Estimates for ideal, clean interfaces

| formula | theory | remark | work of separation W_sep [J/m2] |
|---|---|---|---|
| Ta2Ni(101) on Ba2TiO4(001) | ML-predicted r2SCAN+rVV10 | this method failed a lab check: work of separation | 1.78 |
| P63/mmc Tc(0001) on Fm-3m ZrC(100) | ML-predicted r2SCAN+rVV10 | - | 3.36 |
| Nb5Te4(100) on ScB2(11-20) | ML-predicted r2SCAN+rVV10 | - | 1.05 |
| Fd-3m MgAl2O4(110) on Fm-3m RbH(110) | ML-predicted r2SCAN+rVV10 | - | 1.03 |
| Fe(110) on TaRu(111) | ML-predicted r2SCAN+rVV10 | - | 4.4 |
| I-43d Cu15Si4(100) on I4/mmm Ba2ZrO4(001) | ML-predicted r2SCAN+rVV10 | this method failed a lab check: work of separation | 1.55 |
| PtSb(10-10) on RbDyS2(0001) | ML-predicted r2SCAN+rVV10 | this method failed a lab check: work of separation | 0.29 |
| Cmcm YGe(010) on P63/mmc NiAs(10-11) | ML-predicted r2SCAN+rVV10 | - | 2.52 |
| Nb2C(100) on TeO2(100) | ML-predicted r2SCAN+rVV10 | this method failed a lab check: work of separation | 4.04 |
| Ti2AlN(0001) on GaAs(111)B | ML-predicted r2SCAN+rVV10 | this method failed a lab check: work of separation | 3.69 |
| TaTe2(20-1) on ZnPtF6(01-12) | ML-predicted r2SCAN+rVV10 | this method failed a lab check: work of separation | 0.35 |
| Sr3BiN(100) on Zr3GeO8(001) | ML-predicted r2SCAN+rVV10 | - | 1.92 |
| Sn(100) on LiZn(110) | ML-predicted r2SCAN+rVV10 | - | 1.44 |
| Fd-3m LaMg2(110) on R-3m B6As(10-11) | ML-predicted r2SCAN+rVV10 | this method failed a lab check: work of separation | 3.15 |
| PtSb(10-10) on V2AlC(0001) | ML-predicted r2SCAN+rVV10 | - | 3.2 |
| NbAu2(10-10) on MnIr(110) | ML-predicted r2SCAN+rVV10 | - | 4.55 |
| F-43m NiMnSb(100) on F-43m TaRuSb(100) | ML-predicted r2SCAN+rVV10 | this method failed a lab check: work of separation | 2.95 |
| ScRh3(100) on Ti2AlC(0001) | ML-predicted r2SCAN+rVV10 | - | 5.96 |
| hexagonal NbN(10-10) on ThN(111) | ML-predicted r2SCAN+rVV10 | - | 3.39 |
| AgBr(100) on SrHfO3(101) | ML-predicted r2SCAN+rVV10 | - | 1 |
| Ti5Al2C3(0001) on Nb3Au(110) | ML-predicted r2SCAN+rVV10 | - | 4.12 |
| I41/amd WB(112) on P63/mmc PtSb(10-11) | ML-predicted r2SCAN+rVV10 | - | 2.65 |
| Nb2C(100) on SrZn2As2(10-11) | ML-predicted r2SCAN+rVV10 | this method failed a lab check: work of separation | 1.82 |
| Cu(100) on PbTe(100) | ML-predicted r2SCAN+rVV10 | this method failed a lab check: work of separation | 1.4 |
| TaSe3(10-1) on Sr2NI(0001) | ML-predicted r2SCAN+rVV10 | this method failed a lab check: work of separation | 0.16 |
| CrB4(100) on Bi4Se3(0001) | ML-predicted r2SCAN+rVV10 | - | 2.11 |
| B-type pentoxide-type Ta2O5(100) with a Ce(001) overlayer | ML-predicted r2SCAN+rVV10 | this method failed a lab check: a work of adhesion's change between two substrates | 1.86 |
| PdHg(110) on Si(100) | ML-predicted r2SCAN+rVV10 | this method failed a lab check: work of separation | 2.11 |
| AuSn4(001) on Si(111) | ML-predicted r2SCAN+rVV10 | this method failed a lab check: work of separation | 2.01 |
| TaIrTe4(001) on YGe3(010) | ML-predicted r2SCAN+rVV10 | - | 1.41 |
| Pna21 MgSiN2(100) on C2/c BiVO4(11-1) | ML-predicted r2SCAN+rVV10 | - | 1.87 |
| WC(10-10) on BaTe3(101) | ML-predicted r2SCAN+rVV10 | this method failed a lab check: work of separation | 0.89 |